Estimated by a model fitted to DFT

Compound, Space group, System, Functional, Remark, Result
sapphire (Al2O3), -, C(O)-Fe(Al), estimated hybrid DFT (HSE06), -, "binding energy Eb ((C(O)–Fe(Al))[-2] formed from C(O)[-1] + Fe(Al)[-1], isolated defects minus complex) 0.2 eV"
Ge, -, Al(Ge)-Na(i), estimated hybrid DFT (HSE06), -, "binding energy Eb ((Al(Ge)–Na(i))[0] formed from Al(Ge)[-1] + Na(i)[+1], isolated defects minus complex) 0.38 eV"
beta-Si3N4, P63/m, Fe(Si)-Na(i), ML-estimated hybrid DFT (HSE06), shallow levels aren't counted, acceptor level (0/-1) above Ev 3.01 eV
zinc-blende SiGe, F-43m, "B(Ge)-O(Ge), ordered alloy phase", ML-predicted hybrid DFT (HSE06), -, "binding energy Eb ((B(Ge)–O(Ge))[+1] formed from B(Ge)[-1] + O(Ge)[+2], isolated defects minus complex) 0.55 eV"
monoclinic HfZrO4, Pc, "Sc(Hf)-Mn(i), ordered alloy phase", ML-estimated hybrid DFT (HSE06), -, "binding energy Eb ((Sc(Hf)–Mn(i))[+2] formed from Sc(Hf)[-1] + Mn(i)[+3], isolated defects minus complex) 0.99 eV"
bixbyite In2O3, Ia-3, P on In's site next to interstitial H, estimated hybrid DFT (HSE06), -, "binding energy Eb ((P(In)–H(i))[+1] formed from P(In)[0] + H(i)[+1], isolated defects minus complex) 1.13 eV"
monoclinic HfO2, -, As(Hf)-S(O), estimated hybrid DFT (HSE06), shallow levels aren't counted, transition level (+1/-1) above Ev 3.48 eV
cubic C, Fd-3m, "interstitial Y (Y(i)) diffusion, diamond-cubic, 1+ charge state", ML-estimated DFT (r2SCAN), -, migration barrier 2.66 eV
cassiterite (SnO2), -, Ni(Sn)-Cu(i), ML-hybrid DFT (HSE06), -, "binding energy Eb (EF at the VBM, isolated defects minus complex) 0.63 eV"
alpha-SnO, -, Ga(Sn)-Si(O), surrogate hybrid DFT (HSE06), -, "binding energy Eb (neutral defects, isolated defects minus complex) 0.98 eV"
monoclinic ZrO2, P21/c, F(O)-Cr(i), ML-hybrid DFT (HSE06), shallow levels aren't counted, triple donor level (+3/+2) below Ec 2.69 eV
C-type Y2O3, -, Nb(Y)-v(O), surrogate hybrid DFT (HSE06), -, "binding energy Eb ((Nb(Y)–v(O))[-1] formed from Nb(Y)[0] + v(O)[-1], isolated defects minus complex) 0.69 eV"
4H-SiC, -, Ti(Si)-Ti(Si), ML-predicted hybrid DFT (HSE06), -, "binding energy Eb (EF at the CBM, isolated defects minus complex) 0.15 eV"
Si, -, "interstitial Au (Au(i)) diffusion, neutral charge state", ML-estimated DFT (r2SCAN), -, migration barrier 0.29 eV
hexagonal La2O3, P-3m1, Y(La)-Fe(i), ML-hybrid DFT (HSE06), -, "binding energy Eb ((Y(La)–Fe(i))[-1] formed from Y(La)[-1] + Fe(i)[0], isolated defects minus complex) 0.31 eV"
GaP, -, "interstitial Br (Br(i)) diffusion, 1+ charge state", ML-estimated DFT (r2SCAN), -, migration barrier 1.22 eV
TiN, -, v(N)-mediated Zr(N) diffusion, ML-estimated DFT (r2SCAN), -, migration barrier 3.74 eV
wurtzite BeO, -, F(O)-Zn(Be), estimated hybrid DFT (HSE06), -, "binding energy Eb (EF at the CBM, isolated defects minus complex) 0.34 eV"
orthorhombic YF3, Pnma, "interstitial Zr (Zr(i)) diffusion, orthorhombic, 4+ charge state", ML-estimated hybrid DFT (HSE06), -, migration barrier 2.41 eV
ZnO, -, Na(Zn)-Ti(Zn), surrogate hybrid DFT (HSE06), -, "binding energy Eb ((Na(Zn)–Ti(Zn))[+1] formed from Na(Zn)[-1] + Ti(Zn)[+2], isolated defects minus complex) 1.13 eV"
CuAu-I ordered InGaAs2, P-4m2, "C(As)-Cl(i), ordered alloy phase", ML-estimated hybrid DFT (HSE06), -, "binding energy Eb (neutral defects, isolated defects minus complex) 1.49 eV"
AlN, -, Mo(Al)-N(i), surrogate hybrid DFT (HSE06), shallow levels aren't counted, double acceptor level (-1/-2) above Ev 4.51 eV
alpha-quartz SiO2, -, Mg(Si)-Y(Si), estimated hybrid DFT (HSE06), -, "binding energy Eb (neutral defects, isolated defects minus complex) 2.99 eV"
rutile GeO2, P42/mnm, Hf(Ge)-Cr(i), ML-predicted hybrid DFT (HSE06), shallow levels aren't counted, triple donor level (+3/+2) above Ev 1.31 eV
GaAs, -, Be(Ga)-F(As), estimated hybrid DFT (HSE06), -, "binding energy Eb ((Be(Ga)–F(As))[+1] formed from Be(Ga)[-1] + F(As)[+2], isolated defects minus complex) 1 eV"
wurtzite GaN, P63mc, Li on Ga's site next to interstitial Ni, ML-estimated hybrid DFT (HSE06), -, "binding energy Eb ((Li(Ga)–Ni(i))[-2] formed from Li(Ga)[-2] + Ni(i)[0], isolated defects minus complex) 0.99 eV"
tetragonal ZrSiO4, I41/amd, "interstitial C (C(i)) diffusion, zircon-type, 2- charge state", estimated DFT (r2SCAN), -, migration barrier 1.29 eV
CaF2, Fm-3m, C on F's site next to Re on Ca's site, ML-estimated hybrid DFT (HSE06), shallow levels aren't counted, transition level (+8/+7) above Ev 1.72 eV
cubic Cu2O, Pn-3m, "interstitial Ar (Ar(i)) diffusion, cuprite, neutral charge state", ML-hybrid DFT (HSE06), -, migration barrier 0.33 eV
cubic BN, F-43m, Si(N)-Ni(i), ML-predicted hybrid DFT (HSE06), shallow levels aren't counted, acceptor level (0/-1) above Ev 4.29 eV
hexagonal MoS2, P63/mmc, "interstitial P (P(i)) diffusion, bulk 2H, 3+ charge state", surrogate DFT (r2SCAN), -, migration barrier 1.42 eV
ZnSe, -, "v(Zn)-mediated Mo(Zn) diffusion, 3- charge state", estimated DFT (r2SCAN), -, migration barrier 1.63 eV